A fitted model's guesses for materials that may not exist:

Task: estimate the ML-r2SCAN+rVV10 result for Gd4MnAl2Ag4Se5S7 (Cm).
Answer: hole mass 1.27 m_e

Q: What does ML-r2SCAN+U give for Er2CuGe4O12 (P-1, no. 2)?
A: The hole mass is 10.0 m_e.

Q: What does ML-r2SCAN give for Ba2(HF)2(HF2)2(PF6)F (P4_122, no. 91)?
A: The hole mass is 19.1 m_e.

Task: estimate the ML-r2SCAN+rVV10 result for the strontium bismuth bromide Sr5Bi3Br (P6_3/mcm, no. 193).
Answer: hole mass 0.250 m_e

Q: What does ML-r2SCAN+rVV10 give for C16H24MgN6O10S4 (P-1)?
A: The hole mass is 10.3 m_e.

Task: estimate the ML-r2SCAN result for the sodium terbium oxide NaTbO2 (I4_1/amd, no. 141).
Answer: hole mass 1.52 m_e

Task: estimate the ML-r2SCAN+rVV10 result for RbCrAs2Se3S4 (C2, no. 5).
Answer: hole mass 3.12 m_e

Q: What does ML-r2SCAN+rVV10 give for Ba3Sr9Ge4I8 (P2_1/c, no. 14)?
A: The hole mass is 1.94 m_e.

Q: What does ML-r2SCAN+rVV10 give for C12H12SrP5O3 (P-1)?
A: The hole mass is 6.8 m_e.

Q: What does ML-r2SCAN+rVV10, averaged at 300 K give for the lanthanum aluminum oxide La3AlO6 (R-3, no. 148)?
A: The mean hole mass is 3.3 mₑ.

Q: What does ML-r2SCAN+rVV10 give for ordered BeTe0.8S0.2 (P3m1, no. 156)?
A: The hole mass is 0.49 m_e.

Q: What does ML-r2SCAN+rVV10 give for Ge10H14O2 (P2_1, no. 4)?
A: The hole mass is 1.47 m_e.

Task: estimate the ML-r2SCAN result for neodymium aluminum borate (R32, no. 155).
Answer: hole mass 7.5 m_e

Task: estimate the ML-r2SCAN+U+rVV10 result for OsBrCl3 (P-1, no. 2).
Answer: hole mass 5.2 m_e

Q: What does ML-r2SCAN+rVV10 give for Cu2Mg(CO3)2·4H2O (P21/c)?
A: The hole mass is 14.6 m_e.

Task: estimate the ML-r2SCAN result for the aluminum rhodium sulfide Al3RhS6 (R-3, no. 148).
Answer: hole mass 1.20 m_e

Task: estimate the ML-r2SCAN+U result for CsLiDyNbP4O14 (P-1, no. 2).
Answer: hole mass 16.3 m_e

Q: What does ML-r2SCAN+U+rVV10 give for V(PO4)F (P-1)?
A: The hole mass is 6.9 m_e.

Task: estimate the ML-r2SCAN+U result for the radium cobalt molybdenum oxide Ra2CoMoO6 (Fm-3m, no. 225).
Answer: hole mass 4.8 m_e

Q: What does ML-r2SCAN give for Na2UAg2S4 (P4/mbm)?
A: The hole mass is 2.36 m_e.

Q: What does ML-r2SCAN+U give for Na3Li3Mn2Nb2O12 (Fdd2, no. 43)?
A: The hole mass is 5.2 m_e.

Q: What does ML-r2SCAN give for GdVO2(SO3)2 (P2_1/m, no. 11)?
A: The hole mass is 4.0 m_e.

Task: estimate the ML-r2SCAN+rVV10 result for the potassium sodium bromide K6NaBr5 (C2/m, no. 12).
Answer: hole mass 4.9 m_e

Task: estimate the ML-r2SCAN+rVV10 result for the thallium lead cerium bromide Tl2PbCeBr8 (P1, no. 1).
Answer: hole mass 2.52 m_e

Task: estimate the ML-r2SCAN+rVV10 result for P8H16Cl2S2Se (C2/c, no. 15).
Answer: hole mass 4.9 m_e

Q: What does ML-r2SCAN give for LiTaOF4 (P4/n, no. 85)?
A: The hole mass is 11.9 m_e.

Q: What does ML-r2SCAN give for the strontium gadolinium scandium oxide SrGd2Sc2O7 (I4/mmm, no. 139)?
A: The hole mass is 1.79 m_e.

Task: estimate the ML-r2SCAN result for Ba3(AlH4)3(AlO3) (Cmc2_1, no. 36).
Answer: hole mass 2.24 m_e

Task: estimate the ML-r2SCAN+rVV10 result for C14H8AuMnN7 (C2/m, no. 12).
Answer: hole mass 9.4 m_e

Task: estimate the ML-r2SCAN+rVV10 result for C4H3BrS2O (P2_1, no. 4).
Answer: hole mass 4.6 m_e

Q: What does ML-r2SCAN give for CaSr(CO3)2 (C2/c, no. 15)?
A: The hole mass is 3.23 m_e.

Q: What does ML-r2SCAN give for the sodium thorium tungsten oxide Na2ThW3O12 (C2/c, no. 15)?
A: The hole mass is 5.0 m_e.